Crystal; Symmetry; System; Functional; Remark; Result
MgPt2In; Pnma, no. 62; neutral vacancy on the Mg sublattice (V_Mg), under magnesium-rich conditions; ML-r2SCAN; -; formation energy 2.4 eV
UCl6O4F3; P42/nmc, no. 137; -; ML-HSE06; -; estimated band gap 2.7 eV
interface of PbHfO3 with BaSnxGe1−xO3 (x = 0.5), strained to SrZr0.5Hf0.5O3 (001); -; -; an ML model of a dielectric-dependent hybrid + spin-orbit coupling; this method failed a lab check; electron barrier from the first layer into the second -2.5 eV
Mg3Fe3W4; Pbcm, no. 57; -; ML-r2SCAN; -; estimated band gap 0.0 eV
Ni2Si(101) (Co2Si structure)/Y(0001) interface; -; -; ML-r2SCAN+rVV10; this method failed a lab check; work of separation 3.7 J/m²
interface of In0.4375Ga0.5625As0.625P0.375 with AlAs, strained to Hg0.5Cd0.5S (110); -; -; ML-HSE06 + spin-orbit coupling; this method failed a lab check; electron barrier from the first layer into the second 0.6 eV
amorphous Ga23Se77; -; -; an ML model of a learned potential; -; density 4.4 g/cm³
I solute in Ta at 500 K; -; -; ML-r2SCAN; -; free energy of segregation to grain boundaries -1.3 eV